* cubic ZrNbMn2 (#225): ML-r2SCAN P(EF) -43 %
* orthorhombic La6Co2Al (#71): ML-r2SCAN universal anisotropy factor AU 0.245
* orthorhombic CsCuS (#63): ML-HSE06 electronic polarizability αe 11.2 Å³ per formula unit
* cubic YCu4Co3O12 (#204): ML-r2SCAN+U F_vib(600 K) -23 meV atom⁻¹
* VS3 (P21/m), at 300 K: ML-r2SCAN+rVV10 median lifetime of the phonons responsible for heat conduction 9.5 ps
* monoclinic Ba3Ge2P4 (#15): ML-r2SCAN+rVV10 and r2SCAN effective LO phonon energy ħω_LO 25.2 meV
* monoclinic PdAs2S4 (#12): ML-r2SCAN and r2SCAN+rVV10 n 3.52
* amorphous Si54Zr29Fe11B6 oxide: ML-r2SCAN+rVV10 (remark: a learned potential made the glass) bond length (mean) 1.833 angstrom
* CdIrPdZn (I-4m2): ML-r2SCAN average imaginary part of the interband relative permittivity (800–2500 nm) 26.4
* tetragonal Sc5GaGe2 (#140): ML-r2SCAN resistivity–mean free path product (ρλ) 38.0 ×10⁻¹⁶ Ω m²
* SrMnTeO6 (P312): ML-r2SCAN+U shifted to the HSE06 gap refractive index extrapolated to infinite wavelength 1.96
* tetragonal Sc3Rh4Al (#139): ML-r2SCAN R at λ = 633 nm 54.9 %